Surrogate-model predictions for real and hypothetical materials.

Crystal & Symmetry & Case & Functional & Remark & Result \\
\hline
La4Si3O12 & P21/c & - & ML-r2SCAN meta-GGA & - & net spin moment 0.000 μB/atom \\
SbAsS & P1 & - & ML-r²SCAN+rVV10 & - & splitting between the lowest and second-lowest conduction bands 0.46 eV \\
FeGa7N8 & Cm & - & ML-r2SCAN meta-GGA & - & average phonon frequency ⟨ω⟩ 406 cm-1 \\
ZnTiWO6 & P-31c & - & ML-r2SCAN meta-GGA & - & band gap pressure coefficient -2 meV/GPa \\
Ta4Nb15C16 & F-43m & - & ML-r2SCAN meta-GGA & - & Debye temperature θD 635 K \\
LiMnGe & P63/mmc & - & ML-r2SCAN meta-GGA & - & ΘD from the first moment of the phonon DOS 398 K \\
BaIn2O4 & Fd-3m & Mg at the In position & ML-HSE06 hybrid DFT & further charges may be stable & transition level ε(-1/0) measured down from the CBM 2.11 eV \\
AgGe2(VO4)3 & R-3c & - & ML-r²SCAN shifted to the HSE06 gap & - & ordinary refractive index at 589 nm 2.15 \\